# Surrogate-model predictions for possibly hypothetical materials (not simulated directly)

ML-r2SCAN run on Te6CoIn2 [P-62m], single In ↔ Te site swap, charge: 0 finished: energy cost of swapping two nearby atoms = 1.0 eV
ML-r2SCAN run on Li11Si2BIN7 [I-4], single Si ↔ Li site swap, charge: 0 finished: energy cost of swapping two nearby atoms = 3.1 eV
ML-r2SCAN run on CuMg2WO6 [P21/c], Cu and Mg on each other's sites, charge: 0 finished: energy cost of swapping two nearby atoms = 0.3 eV
ML-r2SCAN run on Zn3TaRa3Cl3O7 [Cmcm], single Ra ↔ Zn site swap, charge: 0 finished: energy cost of swapping two nearby atoms = 3.4 eV
ML-r2SCAN run on Ni2SbIn [P-31m], In and Sb on each other's sites, charge: 0 finished: energy cost of swapping two nearby atoms = 0.6 eV
ML-r²SCAN+rVV10 run on LaAsTe [P4/nmm], single As ↔ Te site swap, charge: 0 finished: energy cost of swapping two nearby atoms = 1.2 eV
ML-r2SCAN run on AlZr3C2 [P63/mmc], single Al ↔ Zr site swap, charge: 0 finished: energy cost of swapping two nearby atoms = 3.3 eV
ML-r2SCAN run on V2ZrBaO8 [P-3m1], single Zr ↔ V site swap, charge: 0 finished: energy cost of swapping two nearby atoms = 2.9 eV
ML-r2SCAN run on Pt6Fe2V [Fmmm], single Fe ↔ Pt site swap, charge: 0 finished: energy cost of swapping two nearby atoms = 0.3 eV
ML-r²SCAN+rVV10 run on AsSn3Te4 [Cmmm], single As ↔ Sn site swap, charge: 0 finished: energy cost of swapping two nearby atoms = 0.1 eV
ML-r2SCAN run on Sc20Ge7TeAs4 [I4/mcm], single Ge ↔ Sc site swap, charge: 0 finished: energy cost of swapping two nearby atoms = 3.1 eV
ML-r2SCAN run on PbCl2-type zirconium diantimonide, single Zr ↔ Sb site swap, charge: 0 finished: energy cost of swapping two nearby atoms = 3.0 eV